Surrogate-model predictions

monoclinic HfO2, complex of a Sc_Hf substitution and Ta in place of one Hf atom by ML-HSE06 (remark: shallow levels aren't counted) -> energy of the -1/-2 transition above the valence band top 5.39 eV